About these data: all values are estimated by a machine-learned model of the named method and are neither calculated nor measured. Some random noise has been added.

We consider a film of Sn(100) on rock salt-type TaN(110) with 6.1 atoms of B per square nanometre at the interface (remark: not checked against measurements), for which the estimated r2SCAN interfacial work of separation is 0.9 J/m2.
If estimated r2SCAN is used for the Sb(0001)/ruthenium diboride-type RuB2(110) junction incorporating 10.6 atoms of S per square nanometre (remark: not checked against measurements), the resulting impurity-modified work of separation is 0.1 J/m².
Turning to the Cu(111)-on-B2O3(01-11) (trigonal boria structure) interface carrying 5.1 atoms of C per square nanometre (remark: not checked against measurements), the estimated r2SCAN work of separation amounts to 0.09 J/m2.
Within estimated r2SCAN, the bulk-to-interface segregation energy for one N atom in an interstitial position at the interface of ScPd3 on Si(111) (remark: an idealized interface) comes to -1.8 eV.
Estimated r2SCAN predicts the work of separation after relaxation for an interface holding 9.7 atoms of Ti per square nanometre between Cu(111) and cuprite-type Cu2O(111) (remark: not checked against measurements) to be about 1.9 J/m2.
For reference, the estimated r2SCAN interfacial segregation energy for substitutional Si located at the Ge(110)/VSi2 boundary (remark: an idealized interface) is about -0.1 eV.
According to estimated r2SCAN, the best-site segregation energy (interface minus semiconductor interior) for a single B interstitial sitting between the HfSi2 film and the Ge(110) surface (remark: an idealized interface) equals -2.7 eV.
For a system consisting of Li substituting for Ge and interstitial Fe in adjacent positions in the germanium lattice, the estimated HSE06 binding energy (energy released when two neutral defects form a neutral pair) is 1.7 eV.
When the Os(0001)/Co2Si-type Ni2Si(210) interface after the addition of N at a dose of 1.2e15 cm^-2 (remark: not checked against measurements) is treated with estimated r2SCAN, the relaxed work of adhesion is 1.8 J/m2.
Within estimated HSE06, the total association energy (energy released when the vacancy and all dopants come together, all species neutral) for a vacancy whose nearest neighbours include two Bi and two As in Ge comes to about 5.9 eV.
Question: For an extra Sc atom between lattice sites at the interface between Cr and SiGe(110) (remark: an idealized interface), what is the energy of segregation (dopant at the optimal interface site minus dopant in the semiconductor) in estimated r2SCAN? Answer: -2.06 eV.
The estimated r2SCAN number for the bulk-to-interface transfer energy (dopant energy at the best interface site minus that in the semiconductor) of an interface between Au and Ge(001) containing As substituting for Ge (remark: an idealized interface) is -0.7 eV.
Estimated r2SCAN dopant segregation energy (best interface site relative to the semiconductor interior, negative if the interface is preferred) for the Mg-on-Si substitution located at the SiGe(001)/OsO2 boundary (remark: an idealized interface): -3.5 eV.
Estimated r2SCAN+rVV10 work of separation for the Ru(0001)/C-ended ζ-Fe2N-type W2C(110) interface after the addition of Cl impurities at 6.7e14 cm⁻² (remark: this method has passed no lab check, and failed one on pairs that react): about 1.0 J/m².
Evaluating the neutral-state binding energy for the nearest-neighbour configuration of a substitutional Nb atom and an extra Ni atom between lattice sites in Ge (Fd-3m) with estimated HSE06 gives about 1.8 eV.
With the estimated HSE06 functional, the attachment energy (one extra neutral interstitial joining a neutral cluster, positive if bound) for the Si2V complex in Ge (Fd-3m) after capturing one B atom in an interstitial position works out to 6.0 eV.
With exchange and correlation described by estimated HSE06, the defect-pair binding energy (all species neutral, positive for attraction) for the Ni-on-N substitution with substitutional P on the O site as its nearest neighbour in orthorhombic Si2N2O is 1.5 eV.
The interfacial work of separation (both surfaces relaxed, impurity retained by the one that binds it more strongly) that estimated r2SCAN+rVV10 assigns to CuPd(110) in contact with bixbyite-type In2O3(110) across an interface containing 2.8e14 atoms/cm² of C (remark: this method failed a lab check: a work of adhesion's change between two substrates) is 1.8 J/m².
